Machine-learning estimates, not calculations

* RhTe(10-10)/YCuO2(11-20): estimated r2SCAN+rVV10 (remark: this method failed a lab check: work of separation) ideal work of separation (W_sep) 0.69 J m-2
* Fm-3m Pt(111) on C2/m CuAl(10-1): estimated r2SCAN+rVV10 ideal work of separation (W_sep) 4.38 J m-2